Machine-learning estimates, not calculations

zinc-blende SiGe (F-43m), As on Ge's site next to P on Ge's site, an ordered alloy by ML-estimated HSE => E_b for (As_Ge–P_Ge)^{+1} from As_Ge^{+1} + P_Ge^{+1} + e⁻ (positive means attraction) -0.1 eV